ML estimates for real and hypothetical materials (not first-principles results)

When tetragonal Cs₃BePPdS₆ (I4/mcm, tetragonal) is calculated with ML-HSE06, the estimated band gap is 2.70 eV.
When rhombohedral Rb₄CaBi₂ (R3̄m, rhombohedral) is calculated with ML-G0W0 with spin-orbit coupling, the estimated band gap is 0.97 eV.
When monoclinic Ba₂NdNpO₆ (P2₁/c, monoclinic) is calculated with ML-HSE06 (remark: 4f levels left out), the estimated band gap is 3.15 eV.
We ran ML-HSE06 on hexagonal K₃Ta₃Si₂O₁₃ (P6̄2m, hexagonal) and found that its estimated band gap is 4.56 eV.
When triclinic SiCl₅ (P1̄, triclinic) is calculated with ML-HSE06, the estimated band gap is 4.47 eV.
We ran ML-HSE06 on triclinic C₁₅H₁₈N₂O₄S (P1̄, triclinic) and found that its estimated band gap is 3.76 eV.
We ran ML-HSE06 on orthorhombic SiB₂O₅ (Cmc2₁, orthorhombic) and found that its estimated band gap is 8.81 eV.
When cubic Pa₅Tl₆Ag₁₀Sn₄Te₂₀ (P2₁3, cubic) is calculated with ML-HSE06, the estimated band gap is 0.80 eV.
When monoclinic MoO₂(TeO₃) (Cc, monoclinic) is calculated with ML-HSE06, the estimated band gap is 3.35 eV.
We ran ML-HSE06 on rhombohedral LiTl₂In₃F₁₂ (R3̄m, rhombohedral) and found that its estimated band gap is 5.57 eV.
We ran ML-HSE06 on monoclinic NaLi₂Ta₃Mo₃O₁₈ (P2₁/c, monoclinic) and found that its estimated band gap is 4.37 eV.
When LiIn2NbN4 (P21) is calculated with ML-HSE06, the estimated band gap is 2.89 eV.
When triclinic C₁₂H₂₆N₂O₁₀ (P1̄, triclinic) is calculated with ML-HSE06, the estimated band gap is 6.21 eV.
When SrGe(VO4)2 (C2/m) is calculated with ML-GW (G0W0 from r²SCAN), the estimated band gap is 5.55 eV.
We ran ML-HSEsol on orthorhombic ordered MgTe₀.₇₅S₀.₂₅ (Pmm2, orthorhombic) and found that its estimated band gap is 2.71 eV.
We ran ML-HSE06 on tetragonal Y₂Mg₃Ge₃O₁₂ (I4₁/acd, tetragonal) and found that its estimated band gap is 5.34 eV.